Estimated by a model fitted to DFT

Calculations on Pm-3n Nb3Ge(111) on P63/mmc Dy(10-11) with estimated r2SCAN+rVV10 yield a work of separation of 3.1 J/m².

With estimated r2SCAN+rVV10, we obtain for Pnnm FeP2(001) on P3221 SiO2(10-10) a work of separation of 3 J/m².

Calculations on Cmcm ZrSi2(001) on P-421m AgYTe2(100) with estimated r2SCAN+rVV10 (remark: this method failed a lab check: work of separation) yield a work of separation of 1 J/m².

With estimated r2SCAN+rVV10, we obtain for Fd-3m LuRh2(110) on P-3m1 Zr5Te6(11-20) a work of separation of 3 J/m².

Calculations on F-43m BP(110) on P3121 AlPO4(10-10) with estimated r2SCAN+rVV10 yield a work of separation of 0.8 J/m².

With estimated r2SCAN+rVV10, we obtain for Pnma NiGe(001) on Pmn21 Cu2HgSiS4(110) (remark: this method failed a lab check: work of separation) a work of separation of 0.9 J/m².

Calculations on Pnma MoGe2(001) on Pm-3m MgAu(110) with estimated r2SCAN+rVV10 yield a work of separation of 2.2 J/m².

Calculations on Pnma Nb2C(100) on Pbam Ru5Si3(100) with estimated r2SCAN+rVV10 yield a work of separation of 4.9 J/m².